Learned estimates of DFT results for possibly hypothetical materials.

ML-r²SCAN+rVV10 gives Ge3LaN2Sm3Sr2 (I4/mmm) a plasma frequency of 1.59 eV.

ML-r²SCAN+rVV10 predicts that amorphous Ga2O3/In2O3-doped BaO (8.8 mol% Ga2O3 and 8.2 mol% In2O3) (remark: a learned potential made the glass) has a Young's modulus of 46.1 GPa.

ML-r²SCAN+rVV10 gives the Ni2Si(101)–Rh(111) interface (remark: this method failed a lab check) a work of separation of 4.51 J/m².

an ML model of a learned potential gives a-Te60Al25As15 a density of 4.86 g/cm³.

ML-r²SCAN+rVV10 predicts that Cs3O8P2Sm (P21/c) has a hole mass of 14.7 m_e.

ML-r2SCAN gives ZrPd3In2 (P-3m1) a plasma frequency of 3.81 eV.

ML-r²SCAN+rVV10 predicts that Ba2Bi2Ca (P-3m1) has an energy of formation of -1.06 eV/atom.

ML-r²SCAN+rVV10 predicts that R3c LiNbO3(11-20) on P63/mmc Cd(0001) (remark: this method failed a lab check) has a work of separation of 0.55 J/m².